Crystal, Symmetry, Case, Method, Remark, Ionization potential (IP) [eV]
hafnium tin oxide (Hf2SnO5), "Pmmn, orthorhombic", (1 1 0) facet, ML-DFT (r2SCAN), -, 5.48
copper hafnium oxide (Cu2HfO3), "P-1, triclinic", (0 0 1) facet, ML-r²SCAN+U+rVV10, -, 5.32
NaLi3HfTeSe3, "P2_12_12_1, orthorhombic", (1 1 0) facet, ML-r²SCAN+rVV10, -, 5.41
LiCd2GaTe4, Pmn21, (110) surface, ML-DFT (r2SCAN), -, 5.62
C8H8Br2O, "P2_1, monoclinic", (1 0 0) facet, ML-r²SCAN+rVV10, -, 5.64
strontium dysprosium gold telluride (SrDyAuTe3), "Pnma, orthorhombic", (2 1 0) facet, ML-DFT (r2SCAN), 4f levels left out, 4.82
RbCO2F, "Pnma, orthorhombic", (0 0 1) facet, ML-DFT (r2SCAN), -, 6.10
strontium zinc antimonide (Sr2ZnSb2), "Cmc2_1, orthorhombic", (0 1 0) facet, ML-r²SCAN+rVV10, -, 3.09
NiPtRhIrO6, "R3, rhombohedral", (3-1-21) facet, ML-DFT (r2SCAN), -, 5.26
C9H14BrN, "P2_1, monoclinic", (1 0 -2) facet, ML-r²SCAN+rVV10, -, 5.63
CaTiO3 (calcium titanate), "R-3, rhombohedral", (01-12) facet, ML-r²SCAN+rVV10, -, 5.70
lithium palladium oxide (Li2Pd2O5), "P2_1/c, monoclinic", (1 0 0) facet, ML-DFT (r2SCAN), -, 5.70
calcium gallium carbide (CaGa2C2), "P-3m1, trigonal", (01-11) facet, ML-DFT (r2SCAN), -, 3.29
nickel gallium aluminum sulfide (Ni2GaAlS5), "Pmma, orthorhombic", (2 2 1) facet, ML-DFT (r2SCAN), -, 5.73
Mg2CdSO6, P21, (10-1) surface, ML-DFT (r2SCAN), -, 6.45
barium vanadium nitride (Ba2VN3), "C2/c, monoclinic", (1 1 -1) facet, ML-DFT (r2SCAN), -, 2.42